Estimated by a model fitted to DFT

Task: estimate the surrogate r2SCAN+rVV10 result for Fm-3m Al(100) on Pa-3 CuS2(110).
Answer: ideal work of separation 2.6 J/m2

Task: estimate the surrogate r2SCAN+rVV10 result for a Fm3̄m Na₂Se(111)/F4̄3m CdS(100) junction.
Answer: ideal work of separation 0.7 J/m2

Q: What does surrogate r2SCAN+rVV10 give for a Pm3̄m Sr₃SnO(100)/P6₃/mmc MoTe₂(0001) junction (remark: this method failed a lab check: work of separation)?
A: The ideal work of separation is 0.9 J/m2.

Task: estimate the surrogate r2SCAN+rVV10 result for a Pmmn TaNi₃(010)/P3̄m1 Mg₃Sb₂(101̄1) junction (remark: this method failed a lab check: work of separation).
Answer: ideal work of separation 2.8 J/m2

Task: estimate the surrogate r2SCAN+rVV10 result for an I4/mmm TiAl₃(001)/Pm3̄m PdCu₃(100) junction.
Answer: ideal work of separation 4.7 J/m2

Q: What does surrogate r2SCAN+rVV10 give for an I4/mmm NbPd₃(001)/Pm3̄m K₃OI(100) junction (remark: this method failed a lab check: work of separation)?
A: The ideal work of separation is 2.5 J/m2.

Task: estimate the surrogate r2SCAN+rVV10 result for a Fd3̄m LiZn(100)/I4/mmm Hf₃Te₂(001) junction.
Answer: ideal work of separation 0.7 J/m2

Task: estimate the surrogate r2SCAN+rVV10 result for P63/mmc ZrNi3(10-11) on Pbcn Mo2C(010).
Answer: ideal work of separation 4.8 J/m2

Task: estimate the surrogate r2SCAN+rVV10 result for a Pbcn Mo₂C(101)/Cmcm DyCl₃(001) junction (remark: this method failed a lab check: work of separation).
Answer: ideal work of separation 1 J/m2

Task: estimate the surrogate r2SCAN+rVV10 result for an Immm V₃B₄(001)/P6̄m2 MoC(112̄0) junction.
Answer: ideal work of separation 5.5 J/m2

Q: What does surrogate r2SCAN+rVV10 give for Cmc21 Gd3GaO6(110) on P21 Te2O5(001)?
A: The ideal work of separation is 1.7 J/m2.

Task: estimate the surrogate r2SCAN+rVV10 result for an I4/mmm NbPd₃(001)/R3m KBrO₃(112̄0) junction (remark: this method failed a lab check: work of separation).
Answer: ideal work of separation 5.3 J/m2

Q: What does surrogate r2SCAN+rVV10 give for a Fm3̄m Co₂FeAl(110)/Pm3̄m YPd₃(100) junction?
A: The ideal work of separation is 3.6 J/m2.

Task: estimate the surrogate r2SCAN+rVV10 result for an I4̄ Ni₃P(100)/Cmcm YGe₃(010) junction.
Answer: ideal work of separation 3.2 J/m2

Q: What does surrogate r2SCAN+rVV10 give for an Im3̄m W(100)/R3̄m RbLaSe₂(0001) junction (remark: this method failed a lab check: work of separation)?
A: The ideal work of separation is 0.3 J/m2.

Q: What does surrogate r2SCAN+rVV10 give for a Fm3̄m LaTe(100)/P4₂/mnm MgF₂(100) junction (remark: this method failed a lab check: work of separation)?
A: The ideal work of separation is 0.7 J/m2.

Q: What does surrogate r2SCAN+rVV10 give for a Fm3̄m Li₂S(110)/Fm3̄m CdF₂(110) junction?
A: The ideal work of separation is 1.8 J/m2.

Q: What does surrogate r2SCAN+rVV10 give for Pnna BiNbO4(100) on Pbcm CaNb2O4(010)?
A: The ideal work of separation is 1.6 J/m2.

Q: What does surrogate r2SCAN+rVV10 give for a P6̄m2 TaN(112̄0)/P6/mmm CoSn(202̄1) junction?
A: The ideal work of separation is 3.1 J/m2.

Q: What does surrogate r2SCAN+rVV10 give for a P4₂/nmc ZrO₂(100)/F4̄3m CdS(110) junction?
A: The ideal work of separation is 0.7 J/m2.

Task: estimate the surrogate r2SCAN+rVV10 result for a Fm3̄m ThN(100)/Fm3̄m CsF(100) junction (remark: this method failed a lab check: work of separation).
Answer: ideal work of separation 0.7 J/m2

Q: What does surrogate r2SCAN+rVV10 give for a Pm3̄m CsPbF₃(100)/Pnma GeSe(100) junction?
A: The ideal work of separation is 0.3 J/m2.

Task: estimate the surrogate r2SCAN+rVV10 result for an I4/mmm MoSi₂(110)/Pnma NaMgF₃(010) junction (remark: this method failed a lab check: work of separation).
Answer: ideal work of separation 0.7 J/m2

Task: estimate the surrogate r2SCAN+rVV10 result for a P4/nmm CuMnAs(001)/Pm3̄m VTc(110) junction.
Answer: ideal work of separation 4.1 J/m2